Q: What does ML-r2SCAN+U give for Zr2VFe2Pd2 in Pmm2?
A: The E_form is -0.31 eV atom⁻¹.

Task: estimate the ML-r²SCAN result for Li4TaGa2 in No. 7.
Answer: E_form -0.16 eV atom⁻¹

Q: What does ML-r²SCAN give for As2S9 in I213?
A: The E_form is -0.06 eV atom⁻¹.

Q: What does ML-HSE06+D3 give for Zr2FePtSb2 in I-42d?
A: The E_form is -0.88 eV atom⁻¹.

Task: estimate the ML-HSEsol result for In16YBi7Cl40 in No. 8.
Answer: E_form -1.09 eV atom⁻¹

Q: What does ML-r²SCAN give for Ta2TiCu6Pt3Au10 in No. 99?
A: The E_form is -0.19 eV atom⁻¹.

Task: estimate the ML-r2SCAN+rVV10 result for Y3CdO in No. 221.
Answer: E_form -1.51 eV atom⁻¹

Q: What does ML-r²SCAN give for RaNiHgPd2O7 in No. 62?
A: The E_form is -1.04 eV atom⁻¹.